Approximate values from a learned model for possibly hypothetical materials (not calculations):

Formula & Symmetry & Case & Functional & Remark & (0/+1) thermodynamic transition level above the valence band edge [eV] \\
\hline
HgCdTe2 & P3m1, #156 & Te_Hg & ML-r2SCAN+rVV10 with HSE06 band edges & further charges may be stable & 0.21 \\
Ga3AlAs4 & P-43m & Si on Ga's site & ML-r2SCAN with HSE06 band edges & further charges may be stable & 1.65 \\
Cu3PS4 & Pmn2_1, #31 & Mn_Cu & ML-r2SCAN with HSE06 band edges & further charges may be stable & 1.68 \\
InGeTe3 & R-3, #148 & I_Te & ML-HSE & further charges may be stable & 1.13 \\
Cs3GaSb2Br3F9 & I23, #197 & Vac_F & ML-DD-RSH-CAM & further charges may be stable & 3.84 \\
Ba2MgBi2 & Cmc2_1, #36 & Se_Bi & ML-r2SCAN+rVV10 with HSE06 band edges & further charges may be stable & 0.94 \\
Cu2SiS3 & Cc & P on Si's site & ML-DD-RSH-CAM & further charges may be stable & 0.96 \\
AgHgInSe3 & Cm, #8 & In_Hg & ML-HSE & further charges may be stable & 0.33 \\
Mg4Ti2NbO10 & P2_1/c, #14 & Ti_Mg & ML-HSE & further charges may be stable & 1.55 \\
Na3IO4 & Pmn21 & O vacancy & ML-HSE & further charges may be stable & 1.34 \\
Ca3ZrSi2O9 & P21/c & Li on Ca's site & ML-r2SCAN with HSE06 band edges & further charges may be stable & 0.53 \\
SbOF & Pnma, #62 & Cl_O & ML-HSE & further charges may be stable & 3.01 \\